Neural-network predictions for possibly hypothetical materials (not simulated directly).

Nb₆C₅/CdZnTe₂(001)
functional: ML-r²SCAN
interface energy: 1.2 J/m²

Pd5B2 on ZnSe(001)
functional: ML-r²SCAN
interface energy: 1.0 J/m²

HfGe/GaP(110)
functional: ML-r²SCAN
interface energy: 0.5 J/m²

HfC/c-BN(110)
functional: ML-r²SCAN
interface energy: 3.7 J/m²

WGe₂/β-Ga₂O₃(2̄01)
functional: ML-r²SCAN
interface energy: 1.5 J/m²

Ti3Cu4 on InGaP2(001)
functional: ML-r²SCAN
interface energy: -0.8 J/m²

ErZn₁₂/CdSe(0001)
functional: ML-r²SCAN
interface energy: 0.1 J/m²

Pd2Ge on InAlP2(001)
functional: ML-r²SCAN
interface energy: 0.8 J/m²

IrSn/CdTe(001)
functional: ML-r²SCAN
interface energy: 0.8 J/m²

LaPt5 on GaSb(001)
functional: ML-r²SCAN
interface energy: 0.1 J/m²

Au₃Cu/diamond(001)
functional: ML-r²SCAN
interface energy: 4.6 J/m²

Nb3Au2 on AlSb(110)
functional: ML-r²SCAN
interface energy: 0.7 J/m²

PtGa₂/Ga₂AsSb(001)
functional: ML-r²SCAN
interface energy: 0.8 J/m²

VCoSi/c-BN(110)
functional: ML-r²SCAN
interface energy: 4.3 J/m²

Yb/Ge(111)
functional: ML-r²SCAN
interface energy: -1.7 J/m²

PdIn/β-Ga₂O₃(100)
functional: ML-r²SCAN
interface energy: 1.2 J/m²

RuB₂/Si(110)
functional: ML-r²SCAN
interface energy: 1.0 J/m²

V5Si3 on AlAs(110)
functional: ML-r²SCAN
interface energy: 1.8 J/m²

V₂AlC/Si(001), with segregated Ga
functional: ML-r²SCAN
interface energy: 0.8 J/m²

LaPt₅/InGaP₂(001)
functional: ML-r²SCAN
interface energy: 0.1 J/m²

VRh3 on 4H-SiC(000-1)
functional: ML-r²SCAN
interface energy: 0.6 J/m²

Ta₅B₆/H-terminated diamond(111)
functional: ML-r²SCAN
interface energy: 1.9 J/m²

PdIn/diamond(001)
functional: ML-r²SCAN
interface energy: 4.7 J/m²

NbO/SiGe(001)
functional: ML-r²SCAN
interface energy: -0.1 J/m²

TiGe₂/Ga₂AsP(001)
functional: ML-r²SCAN
interface energy: 0.9 J/m²

IrGe/ZnSe(001)
functional: ML-r²SCAN
interface energy: 1.3 J/m²

LaC₂/Si(001), with segregated Li
functional: ML-r²SCAN
interface energy: 0.1 J/m²

NiGa/Cd₂SeTe(001)
functional: ML-r²SCAN
interface energy: 0.9 J/m²

HfMo2 on diamond(110)
functional: ML-r²SCAN
interface energy: 3.5 J/m²

RuB₂/H-terminated diamond(001)
functional: ML-r²SCAN
interface energy: 2.7 J/m²

ScNi₂Ga/AlGaN₂(101̄0)
functional: ML-r²SCAN
interface energy: 0.3 J/m²

Zr₆FeAl₂/Ge(001)
functional: ML-r²SCAN
interface energy: -0.5 J/m²